A machine-learned model estimated all of the following values to approximate the stated functional; they are not calculations or measurements. Some random noise has been added.

The predicted association energy for neutral defects (energy cost of separating the pair) for the Ag_i–F_O center in theta-Al2O3, using ML-HSE06, is 0.6 eV.
[ML-r2SCAN] The bulk-to-interface transfer energy (dopant energy at the best interface site minus that in the semiconductor) for the scandium interstitial at the Si(001) face beneath a layer of TaGe2 (CrSi2 type) (remark: an idealized interface) is -2.3 eV.
Based on ML-r2SCAN, the bulk-to-interface transfer energy (dopant energy at the best interface site minus that in the semiconductor) for one bismuth atom in place of a host Si atom at the plane of contact between a-Zn0.7Zr0.3O1.3 and Si(001) (remark: an idealized interface; a learned potential made the glass) is estimated at about -0.8 eV.
For a system consisting of a pair made of a Mn interstitial and Co substituting for Ca in fluorite calcium difluoride, the ML-HSE06 association energy (> 0 is attractive) for neutral defects is about 3.18 eV.
